Q: What does ML-r²SCAN give for YRh2Sb (Fm-3m, no. 225)?
A: The plasma frequency is 4.09 eV.

Task: estimate the ML-r2SCAN+rVV10 result for 1L-PtS2 on a Pd(100) electrode.
Answer: unrelaxed work of separation 1.88 J/m²